Predictions of a model fitted to DFT (not simulated directly).

When CuIn3Si (C2/m) is calculated with ML-r2SCAN, the cohesive energy is 3.08 eV/atom.
We ran ML-r2SCAN on Sn2O3 (tin sesquioxide) (R-3c) and found that its cohesive energy is 4.57 eV/atom.
We ran ML-r²SCAN+rVV10 on Sr2Fe13Ni3H23 (P-62m) and found that its cohesive energy is 3.47 eV/atom.
When CaMgSnGe2Pd12 (Ima2) is calculated with ML-r2SCAN, the cohesive energy is 4.30 eV/atom.
We ran ML-r2SCAN on intermetallic SrCaMn2Pt12 (P2) and found that its cohesive energy is 5.49 eV/atom.
We ran ML-r²SCAN+rVV10 on Bi6Te2Se4S3 (C2/m) and found that its cohesive energy is 3.06 eV/atom.
We ran ML-r2SCAN on yttrium aluminum rhodium oxide (Y16Al15RhO48) (P-1) and found that its cohesive energy is 6.82 eV/atom.
We ran ML-r²SCAN+rVV10 on MgBe3Al2Si2Ge2N10 (C222_1) and found that its cohesive energy is 5.54 eV/atom.